# Predictions of a model fitted to DFT (not simulated directly)

Q: What does ML-HSE06 + SOC give for In0.1875Ga0.8125Sb/In0.125Al0.6875Ga0.1875Sb on InAs(110)?
A: The predicted first layer's gap is 0.45 eV.

Task: estimate the ML-DFT (r2SCAN) result for Sr2MgAg7 in #115.
Answer: states at Fermi level 0.39 per eV per atom

Task: estimate the ML-r²SCAN+U+rVV10 result for Mn3BeTl2I2Cl8 in P21/c.
Answer: highest phonon frequency 617 cm-1

Task: estimate the ML-DFT (r2SCAN) result for AcNi3SnIr in #191.
Answer: cohesive energy 5.0 eV/atom